Estimated by a model fitted to DFT

{"compound": "2H-MoS2", "system": "F_S-Cr_i pair", "method": "ML-predicted HSE06", "remark": "shallow levels aren't counted", "+1/0 thermodynamic level (from VBM) [eV]": 1.23}
{"compound": "α-quartz SiO2", "space_group": "P3221", "system": "Al_Si-V_Si pair", "method": "surrogate HSE06", "remark": "shallow levels aren't counted", "ε(+1/0) above the valence band maximum [eV]": 0.8}
{"compound": "c-Si", "system": "interstitial Si as a nearest neighbour of a single Si interstitial", "method": "ML-predicted HSE06", "remark": "shallow levels aren't counted", "transition level for +1/0 relative to the VBM [eV]": 0.37}
{"compound": "4H-SiC", "space_group": "P63mc", "system": "1NN complex of In occupying one C site with one Li atom in an interstitial position", "method": "ML-predicted HSE06", "remark": "shallow levels aren't counted", "transition level above valence band (+2/+1) [eV]": 0.58}
{"compound": "monoclinic HfO2", "space_group": "P21/c", "system": "Be_Hf substitutional defect and one Ba atom in place of a host Hf atom side by side", "method": "surrogate HSE06", "remark": "shallow levels aren't counted", "transition level above valence band (0/-2) [eV]": 1.44}
{"compound": "hexagonal La2O3", "system": "La on O's site next to interstitial Cr", "method": "ML-HSE06", "remark": "shallow levels aren't counted", "position of the +5/+4 level above the VBM [eV]": 2.42}
{"compound": "cubic Y2O3", "space_group": "Ia-3", "system": "nearest-neighbor pair of silicon at an yttrium site and beryllium substituting for yttrium", "method": "surrogate HSE06", "remark": "shallow levels aren't counted", "transition level above valence band (0/-2) [eV]": 4.84}
{"compound": "wurtzite AlN", "system": "substitutional Mn on the Al site immediately neighbouring the O_N substitutional defect", "method": "surrogate HSE06", "remark": "shallow levels aren't counted", "E(-1/-2) − E_VBM [eV]": 5.53}
{"compound": "beta-Ga2O3", "space_group": "C2/m", "system": "complex of a Cl atom occupying an O site and Li at a Ga site", "method": "estimated HSE06", "remark": "shallow levels aren't counted", "E(0/-1) − E_VBM [eV]": 1.33}
{"compound": "tetragonal SrTiO3", "system": "Al_Ti-Cl_i complex", "method": "estimated HSE06", "remark": "shallow levels aren't counted", "transition level above valence band (+1/0) [eV]": 0.65}
{"compound": "rhombohedral LaAlO3", "system": "Zn on La's site next to a vacancy of La", "method": "estimated HSE06", "remark": "shallow levels aren't counted", "ε(-2/-3) above the valence band maximum [eV]": 1}
{"compound": "α-Al2O3", "space_group": "R-3c", "system": "Be replacing an Al atom paired with Te on the O site", "method": "ML-predicted HSE06", "remark": "shallow levels aren't counted", "transition level above valence band (0/-1) [eV]": 2.87}
{"compound": "Hf0.5Zr0.5O2 in hafnia's polar orthorhombic form, with Hf and Zr in alternate (001) planes", "system": "Cu_Zr substitutional defect and the V_Zr defect side by side", "method": "surrogate HSE06", "remark": "shallow levels aren't counted", "-2/-3 charge-state transition energy above the VBM [eV]": 1.95}
{"compound": "CuAu-I ordered InGaAs2", "space_group": "P-4m2", "system": "O on As's site next to Ti on Ga's site, an ordered alloy", "method": "ML-estimated HSE06", "remark": "shallow levels aren't counted", "ε(+2/0) above the valence band maximum [eV]": 0.42}
{"compound": "zinc-blende ZnS", "system": "Br_S-I_S pair", "method": "ML-predicted HSE06", "remark": "shallow levels aren't counted", "+2/0 ionization level above the VBM [eV]": 2.72}
{"compound": "bulk hexagonal BN", "system": "K on the B site beside a C atom occupying a B site", "method": "ML-estimated HSE06", "remark": "shallow levels aren't counted", "ε(+3/+1) referenced to the valence band edge [eV]": 0.02}